Estimates from a network trained on simulations for possibly hypothetical materials (not simulated directly).

Compound  Symmetry  Method  Reflectance below the gap
orthorhombic Ba4PtHf2O10  No. 64  ML-r2SCAN meta-GGA  0.124
orthorhombic ordered Hg0.5Zn0.5O  No. 26  ML-HSE06 hybrid DFT  0.141
hexagonal Cs2Ge4O9  No. 176  ML-HSE06 hybrid DFT  0.074
EuCrSi4O10  P4/ncc  ML-r²SCAN+U and HSE06  0.0554
Mg3Al2S6  R3  ML-r2SCAN meta-GGA  0.110
monoclinic Sr3MgHf4O12  No. 6  ML-r2SCAN meta-GGA  0.113
monoclinic V9Po4I11O16F3  No. 12  ML-r²SCAN+U and HSE06  0.175
triclinic Rb2BaPu3O12  No. 2  ML-HSE06 hybrid DFT  0.100
monoclinic Ni2As2O7  No. 12  ML-HSE06 hybrid DFT  0.090
Zn2MnF6  R3  ML-HSE06 hybrid DFT  0.0380
monoclinic Ba2TaN3  No. 15  ML-r2SCAN meta-GGA  0.164
monoclinic HfZr3AlCo4Sb3  No. 9  ML-HSE06 hybrid DFT  0.372
SrCo2O4  Pnma  ML-HSE06 hybrid DFT  0.166
tetragonal AgCd2AlS4  No. 82  ML-r2SCAN meta-GGA  0.160
CuIrF6  P-1  ML-r2SCAN meta-GGA  0.109
tetragonal Mg2ZnO4  No. 141  ML-r2SCAN meta-GGA  0.090